Provenance: each value below was estimated by a machine-learned model emulating the named method, and none was calculated or measured. Some random noise has been added.

The predicted work of separation for Al3Sc(111)/HfSi(210) (FeB structure) with 4.7 atoms/nm² of B between film and substrate (remark: not checked against measurements), using ML-estimated r2SCAN, is about 2.19 J/m².
For a film of In(101) on TaN-ended Ta2N(-12-11) (ε-Fe2N structure) with 11.8 C atoms per square nanometre at the interface (remark: not checked against measurements), the work of separation (relaxed, with the impurity staying on whichever surface gives the lower energy) at the ML-estimated r2SCAN level of theory is 0.65 J/m².
For an extra Mn atom between lattice sites located at the Si(001)/Lu (hcp) boundary (remark: an idealized interface), we find the ML-estimated r2SCAN segregation energy to be -2.57 eV.
Going by ML-estimated HSE06, the neutral binding energy (referenced to the two isolated neutral defects, positive if pairing is favoured) for an interstitial Co atom and Bi on the O sublattice on neighbouring sites in Ga2O3 (C2/m) should be 2.0 eV.
In this work, the segregation energy per atom (most stable interface position minus a position inside the semiconductor) for vanadium at an interstitial site in the interfacial region of NbRh3/Si(001) (remark: an idealized interface) at the ML-estimated r2SCAN level is -2.2 eV.
We consider the Au(001)/IrO2(100) (rutile structure) interface with O impurities at 1.1e15 cm⁻² (remark: this method has passed no lab check, and failed one on pairs that react), for which the ML-estimated r2SCAN+rVV10 interfacial work of separation (both surfaces relaxed, impurity retained by the one that binds it more strongly) is 1.98 J/m2.
Estimated neutral-pair binding energy for vanadium at a site normally held by Si with Ni substituting for Ge as its nearest neighbour in SiGe (ML-estimated HSE06): about 1.4 eV.
The ML-estimated r2SCAN value of the interfacial segregation energy (energy at the preferred interface site, taking the semiconductor interior as zero) for substitutional Ge on the Si site at the interface between NbIr and Si(110) (remark: an idealized interface) is -0.04 eV.
The ML-estimated r2SCAN prediction for the relaxed film-substrate work of separation of Bi(0001) bonded to Ta-ended 211 MAX-type Ta2AlC(0001) with P impurities at 6.5e14 cm⁻² in between (remark: not checked against measurements) is 0.1 J/m².
What does ML-estimated r2SCAN give for the relaxed work of separation of the Ba(110)/Y-ended aluminium diboride-type YB2(11-21) stack with H at a coverage of 0.93 ML between the layers (remark: not checked against measurements)? 0.88 J/m².
For the Li_i defect adjacent to W on a host lattice site in Si, we find the ML-estimated HSE06 neutral binding energy (referenced to the two isolated neutral defects, positive if pairing is favoured) to be about 1.98 eV.
The ML-estimated r2SCAN+rVV10 result for the separation energy per unit area (after relaxation, impurity kept on the side that minimizes the energy) of a layer of Mo(110) on a substrate of polar orthorhombic hafnia-type ZrO2(210) with Cr at a dose of 2.6e14 cm^-2 sandwiched between them (remark: this method failed a lab check: a work of adhesion's change between two substrates) is 2.2 J/m².
The table lists the ML-estimated r2SCAN relaxed work of separation (impurity left on the energetically preferred surface) for Ta(110)/B-type pentoxide-type Ta2O5(100) with an amount of Al equivalent to 0.60 ML between film and substrate (remark: not checked against measurements) as 1.0 J/m².
At the ML-estimated r2SCAN+rVV10 level, the relaxed work of separation (impurity left on the energetically preferred surface) for B-ended CuAl2-type Ta2B(001) coated with Cd(0001), with 7.0 atoms/nm² of O at the boundary (remark: this method has passed no lab check, and failed one on pairs that react) is 0.8 J/m².
Here the pair binding energy (energy of the isolated neutral defects minus that of the neutral pair) for the nearest-neighbour configuration of substitutional Na on the Ge site and an interstitial Cu atom in SiGe, ordered as zinc blende (the real alloy is random) is given by ML-estimated HSE06 as 2.2 eV.
Checked the ML-estimated r2SCAN interface segregation energy for substitutional Be at the plane of contact between Zr5Si3 (Mn5Si3 type) and Si(111) (remark: an idealized interface) and got -1.45 eV.
In the ML-estimated r2SCAN+rVV10 description of a film of AgMg(110) on MoB(112) (α-MoB structure) with H at 0.40 monolayer coverage at the interface (remark: this method has passed no lab check, and failed one on pairs that react), the separation energy per unit area (after relaxation, impurity kept on the side that minimizes the energy) is about 2.2 J/m2.
